Estimates, from a fitted model

For each compound: ML-estimated highest phonon frequency [cm⁻¹]; ML-estimated bulk modulus K [GPa]; ML-estimated formation enthalpy [eV/atom]; ML-estimated Debye temperature [K]
ErBrO 520, 44.9, -3.28, 230
Dy4GeW2Se12 270, 58, -1.27, 224
TaAg3S4 400, 24.2, -0.54, 157
lithium manganese ruthenium oxide (Li3Mn4Ru2O16) 750, 106, -1.71, 516
lithium titanium sulfide (LiTi2S5) 430, 53, -1.45, 364
hafnium boride (HfB6) 1200, 203, -0.30, 611
Ga2NiSe0.3S3.7 440, 45.1, -0.82, 278
ZnRu2O4 650, 191, -1.25, 420